Surrogate-model predictions

## Fm-3m LaMg3(111) on a Pmn21 WTe2(001) substrate
ML-estimated r2SCAN+rVV10 results
work of separation: 1.16 J/m²